Surrogate-model predictions

We ran ML-predicted HSE06 on lithium replacing a beryllium atom paired with substitutional tungsten on the beryllium sublattice in wurtzite BeO and found that its reaction energy gain for Li_Be(-1) + W_Be(-1) → Li_Be–W_Be(-2) is -0.3 eV.
When interstitial hydrogen beside iron in place of one titanium atom in rutile TiO2 is calculated with surrogate HSE06, the binding energy (positive if they attract) (Fe_Ti(+1) + H_i(+1) + h⁺ → Fe_Ti–H_i(+3)) is 0.05 eV.
We ran ML-estimated HSE on a complex of Sn on the In site and vanadium at an interstitial site in CuAu-I ordered InGaAs2 (alloy in an ordered configuration) and found that its association energy ((Sn_In–vanadium_i)^{0} from Sn_In^{+} + vanadium_i^{+} + 2 e⁻, positive = bound) is -0.08 eV.
We ran surrogate HSE06 on substitutional boron on the zinc sublattice paired with carbon replacing a tellurium atom in sphalerite ZnTe and found that its binding energy of the complex formed via B_Zn(+1) + C_Te(-2) → B_Zn–C_Te(-1) is 0.71 eV.